Surrogate-model predictions

Q: What does surrogate HSE06 give for substitutional Cd on the Hf site immediately neighbouring Lu at a site normally held by Hf in monoclinic HfO2?
A: The binding energy (positive if they attract) (Cd_Hf(+1) + Lu_Hf(0) → Cd_Hf–Lu_Hf(+1)) is 0.74 eV.

Q: What does surrogate HSE06 give for the Au_C-Bi_C pair in 4H-SiC in P63mc?
A: The pair binding energy (Au_C(+1) + Bi_C(+1) → Au_C–Bi_C(+2)) is 0.36 eV.

Task: estimate the surrogate HSE06 result for the Mo_Zr substitutional defect adjacent to a vacant O site in monoclinic ZrO2 (remark: shallow levels aren't counted).
Answer: depth of the -1/-2 level below the CBM 0.43 eV